Estimates for ideal, clean interfaces

{"compound": "monoclinic TiO(001)/hexagonal GaN(11-20) junction", "method": "estimated r2SCAN+rVV10", "remark": "this method failed a lab check: work of separation", "work of separation [J/m²]": 2.4}
{"compound": "B2 VTc(110)/orthorhombic GdAlO3(001) junction", "method": "estimated r2SCAN+rVV10", "remark": "this method failed a lab check: work of separation", "work of separation [J/m²]": 2.4}
{"compound": "hexagonal HfB2(10-11)/rutile RuO2(100) junction", "method": "estimated r2SCAN+rVV10", "work of separation [J/m²]": 3.9}
{"compound": "orthorhombic Mo2C(010)/cubic YIr2(110) junction", "method": "estimated r2SCAN+rVV10", "work of separation [J/m²]": 4.2}
{"compound": "monoclinic Pd5B2(201)/rutile IrO2(100) junction", "method": "estimated r2SCAN+rVV10", "work of separation [J/m²]": 2.5}
{"compound": "Pm-3m YB6(110) on R-3 CaSnO3(10-14)", "method": "estimated r2SCAN+rVV10", "remark": "this method failed a lab check: work of separation", "work of separation [J/m²]": 2.6}
{"compound": "CsCl-type YbIn(100)/cubic Fe(100) junction", "method": "estimated r2SCAN+rVV10", "work of separation [J/m²]": 2.4}
{"compound": "tetragonal NbAs(101)/cubic K2PdCl6(111) junction", "method": "estimated r2SCAN+rVV10", "remark": "this method failed a lab check: work of separation", "work of separation [J/m²]": 1.8}
{"compound": "hexagonal HfB2(0001)/tetragonal KrF2(112) junction", "method": "estimated r2SCAN+rVV10", "remark": "this method failed a lab check: work of separation", "work of separation [J/m²]": 8}
{"compound": "tetragonal CoSn2(100)/orthorhombic PtO2(010) junction", "method": "estimated r2SCAN+rVV10", "remark": "this method failed a lab check: work of separation", "work of separation [J/m²]": 3}
{"compound": "cubic HfRu(110)/cubic Sc3InN(110) junction", "method": "estimated r2SCAN+rVV10", "work of separation [J/m²]": 2.7}
{"compound": "cubic GaP(100)/orthorhombic perovskite NaMgF3(010) junction", "method": "estimated r2SCAN+rVV10", "work of separation [J/m²]": 0.8}
{"compound": "Fm-3m VN(100) on P-6m2 WC(10-11)", "method": "estimated r2SCAN+rVV10", "work of separation [J/m²]": 3.6}
{"compound": "Ce(111) on top of Mo-terminated SrMoO3(001)", "method": "estimated r2SCAN+rVV10", "remark": "this method has passed no lab check, and failed one on pairs that react", "work of separation [J/m²]": 2.9}
{"compound": "hexagonal ZrB2(11-20)/cubic FeNi3(100) junction", "method": "estimated r2SCAN+rVV10", "work of separation [J/m²]": 4.1}
{"compound": "cubic VN(100)/tetragonal Y2BiO2(103) junction", "method": "estimated r2SCAN+rVV10", "work of separation [J/m²]": 1.3}
{"compound": "Hf(0001) on top of Sr-terminated SrVO3(001)", "method": "estimated r2SCAN+rVV10", "remark": "this method has passed no lab check, and failed one on pairs that react", "work of separation [J/m²]": 1.8}
{"compound": "tetragonal TaP(001)/α-V2C(010) junction", "method": "estimated r2SCAN+rVV10", "work of separation [J/m²]": 4.8}
{"compound": "Pnma TiSi(210) on R3m Ga3PO7(11-20)", "method": "estimated r2SCAN+rVV10", "remark": "this method failed a lab check: work of separation", "work of separation [J/m²]": 2.2}
{"compound": "cubic InP(110)/tetragonal CaHI(001) junction", "method": "estimated r2SCAN+rVV10", "work of separation [J/m²]": 0.2}
{"compound": "rhombohedral RbDyO2(10-14)/cubic Cs2PbCl6(110) junction", "method": "estimated r2SCAN+rVV10", "work of separation [J/m²]": 0.7}
{"compound": "Pm-3m NbIr3(111) on F-43m CdTe(111)A", "method": "estimated r2SCAN+rVV10", "remark": "this method failed a lab check: work of separation", "work of separation [J/m²]": 1.5}
{"compound": "α-Pt2Si(112)/cubic La(111) junction", "method": "estimated r2SCAN+rVV10", "work of separation [J/m²]": 3.8}
{"compound": "Fm-3m GdSb(100) on F-43m CdSe(100)", "method": "estimated r2SCAN+rVV10", "remark": "this method failed a lab check: work of separation", "work of separation [J/m²]": 1}